Predictions of a model fitted to DFT for known or invented materials.

Formula, Symmetry, Method, Remark, Result
amorphous Ga₁₇Ge₄₃Se₄₀, -, ML-r²SCAN+D3, a learned potential made the glass, energy of formation per atom -0.20 eV/atom
Cd₂FNp₂, No. 166, ML-r²SCAN, -, ħω_p 3.04 eV